Estimates for ideal, clean interfaces

{"compound": "tetragonal Pd4Se(110) covered by hexagonal Hf5Ge3(10-10)", "method": "ML-estimated r2SCAN+rVV10", "ideal work of separation [J m⁻²]": 4.84}